Surrogate-model predictions

[surrogate r2SCAN+rVV10] BaB2Se6(001) (Cmce)/YScO3(001) (Pnma) junction: work of interfacial separation = 0.5 J/m^2
[surrogate r2SCAN+rVV10] NdHg(111) (Pm-3m)/CaAg(010) (Cmcm) junction: work of interfacial separation = 1.4 J/m^2
[surrogate r2SCAN+rVV10] Ti(0001)–TiO2-terminated BaTiO3(001) (cubic perovskite type) interface (remark: this method failed a lab check: a work of adhesion's change between two substrates): work of separation (WoS) = 3.5 J/m^2
[surrogate r2SCAN+rVV10] Fm-3m Cu(110) on C2/m TaTe2(20-1): work of interfacial separation = 1.2 J/m^2
[surrogate r2SCAN+rVV10] LaSn3(110) (Pm-3m)/SrGa4O7(001) (C2/c) junction (remark: this method failed a lab check: work of separation): work of interfacial separation = 1.8 J/m^2
[surrogate r2SCAN+rVV10] Ti2AlC(0001) (P6_3/mmc)/VB(010) (Cmcm) junction: work of interfacial separation = 5.4 J/m^2
[surrogate r2SCAN+rVV10] NdGa2(10-11) (P6/mmm)/CaSnO3(01-12) (R-3) junction (remark: this method failed a lab check: work of separation): work of interfacial separation = 1.8 J/m^2
[surrogate r2SCAN+rVV10] La(111) (Fm-3m)/ErMg(100) (Pm-3m) junction: work of interfacial separation = 1.9 J/m^2
[surrogate r2SCAN+rVV10] Re(0001) (P6_3/mmc)/ThIr5(0001) (P6/mmm) junction: work of interfacial separation = 5.9 J/m^2
[surrogate r2SCAN+rVV10] TiSi(210) (Pnma)/BiGaO3(100) (Pcca) junction (remark: this method failed a lab check: work of separation): work of interfacial separation = 1.9 J/m^2
[surrogate r2SCAN+rVV10] NiSb(0001) (P6_3/mmc)/YCuO2(10-10) (P6_3/mmc) junction (remark: this method failed a lab check: work of separation): work of interfacial separation = 1.7 J/m^2
[surrogate r2SCAN+rVV10] In(101)–ZnAl2O4(001) (spinel type) interface (remark: this method failed a lab check: a work of adhesion's change between two substrates): work of separation (WoS) = 0.5 J/m^2
[surrogate r2SCAN+rVV10] Au(110) (Fm-3m)/Ti5Si3(10-10) (P6_3/mcm) junction: work of interfacial separation = 3.7 J/m^2
[surrogate r2SCAN+rVV10] ZrB2(0001) (P6/mmm)/IrO2(101) (P4_2/mnm) junction: work of interfacial separation = 6.1 J/m^2
[surrogate r2SCAN+rVV10] Pt(001)–VB(101) (CrB type) interface (remark: this method has passed no lab check, and failed one on pairs that react): work of separation (WoS) = 4.9 J/m^2
[surrogate r2SCAN+rVV10] Cmcm ScGe(111) on Fm-3m DyH2(110): work of interfacial separation = 1.4 J/m^2
[surrogate r2SCAN+rVV10] MoSi2(110) (I4/mmm)/RbSmO2(10-14) (R-3m) junction (remark: this method failed a lab check: work of separation): work of interfacial separation = 1 J/m^2
[surrogate r2SCAN+rVV10] BeSiN2(010) (Pna2_1)/KI(110) (Fm-3m) junction: work of interfacial separation = 0.4 J/m^2
[surrogate r2SCAN+rVV10] In(110) (I4/mmm)/CuAu(001) (P4/mmm) junction: work of interfacial separation = 2.4 J/m^2
[surrogate r2SCAN+rVV10] Immm RbO(011) on Pnma BaCu2Se2(001): work of interfacial separation = 0.8 J/m^2
[surrogate r2SCAN+rVV10] WSi2(001) (I4/mmm)/InSb(110) (F-43m) junction (remark: this method failed a lab check: work of separation): work of interfacial separation = 1.3 J/m^2
[surrogate r2SCAN+rVV10] PbZrO3(100) (Pbam)/GeTe(110) (Fm-3m) junction: work of interfacial separation = 0.5 J/m^2
[surrogate r2SCAN+rVV10] Sc(0001) on TiSi-ended Ti5Si3(10−11) (Mn5Si3 structure) (remark: this method has passed no lab check, and failed one on pairs that react): work of separation (WoS) = 3.2 J/m^2
[surrogate r2SCAN+rVV10] ScNiBi(100) (F-43m)/Ba2In2O5(100) (Ima2) junction: work of interfacial separation = 3.2 J/m^2